Estimates for ideal, clean interfaces

compound	theory	remark	result
Pm-3m ZrRu(100) on an I4/mcm Hf2Si(101) substrate	estimated r2SCAN+rVV10	-	work of separation per unit area 5.07 J/m2
I4/mmm Ba2SnO4(001) on a Pnma LaInO3(001) substrate	estimated r2SCAN+rVV10	-	work of separation per unit area 0.8 J/m2
Im-3m K(110) on a Pm-3m PdCu3(100) substrate	estimated r2SCAN+rVV10	-	work of separation per unit area 1.22 J/m2
Fm-3m ZrO2(111) on R-3c GaF3(0001)	estimated r2SCAN+rVV10	-	work of separation per unit area 1.34 J/m2
Pm-3m HoHg(110) on a Fd-3m YPt2(110) substrate	estimated r2SCAN+rVV10	-	work of separation per unit area 3.15 J/m2
P6/mmm NdGa2(0001) on P6222 NbSi2(0001)	estimated r2SCAN+rVV10	-	work of separation per unit area 3.02 J/m2
P63/mmc Cr2AlC(0001) on P4/mmm TaRu(101)	estimated r2SCAN+rVV10	-	work of separation per unit area 5.26 J/m2
P63/mmc Cd(0001) on a P63mc AlN(11-20) substrate	estimated r2SCAN+rVV10	this method failed a lab check: work of separation	work of separation per unit area 0.84 J/m2
Cmc21 MoP2(010) on a R-3m KNdTe2(0001) substrate	estimated r2SCAN+rVV10	this method failed a lab check: work of separation	work of separation per unit area 0.36 J/m2
P63/mmc Cd(0001) on a Pm-3m YbIn(111) substrate	estimated r2SCAN+rVV10	-	work of separation per unit area 1.51 J/m2
V(110) on top of TaN-terminated Ta2N(−12−11)	estimated r2SCAN+rVV10	this method has passed no lab check, and failed one on pairs that react	interface separation energy 4.65 J/m2
Pna21 CdP2(110) on Pm-3m Sr3BiN(110)	estimated r2SCAN+rVV10	-	work of separation per unit area 0.93 J/m2
I-42d CdGeAs2(110) on a P21/c LaVO4(010) substrate	estimated r2SCAN+rVV10	-	work of separation per unit area 0.66 J/m2
Fm-3m ThSe(100) on a R-3m Ti5Al2C3(0001) substrate	estimated r2SCAN+rVV10	-	work of separation per unit area 2.27 J/m2
I41/amd NbBO4(110) on a P4mm BaTiO3(210) substrate	estimated r2SCAN+rVV10	-	work of separation per unit area 1.11 J/m2
I41/amd Mo2N(001) on a P213 CoSi(110) substrate	estimated r2SCAN+rVV10	-	work of separation per unit area 3.34 J/m2